Calculated results with some random noise added

crystal & space group & system & method & binding energy (positive if they attract) (Fermi level at the valence band's top) [eV] \\
\hline
4H-SiC & P63mc & one Be atom in place of a host Si atom immediately neighbouring substitutional S on the C site & approximate HSE06 & 1.67 \\